These calculated values have been blurred a little, so none is exact.

The approximate HSE06 + SOC prediction for the electron barrier from the first layer into the second of the interface of In0.0625Ga0.9375As with In0.4375Ga0.5625As0.25P0.75 on a (110) AlAs0.9375Sb0.0625 substrate is 0.1 eV.
If approximate HSE06 is used for an interstitial H atom at the GaAs-on-Ge(001) interface (1.55 x 10^14 cm^-2) (remark: another sort of site lies lower), the resulting energy relative to the main interface site (as an interstitial, in the interior of Ge) is about 0.14 eV.
[approximate r²SCAN] The binding energy (positive if they attract) (Al_Hf(0) + Zr_Hf(0) → Al_Hf–Zr_Hf(0)) for Al on Hf's site next to Zr on Hf's site in monoclinic HfO2 (P21/c) is 0.07 eV.
For a film of tetragonal PbTiO3 (100) on cubic CaS (100), approximate r2SCAN+rVV10 with HSE06 band edges gives the conduction offset (film less substrate) as -1.1 eV.
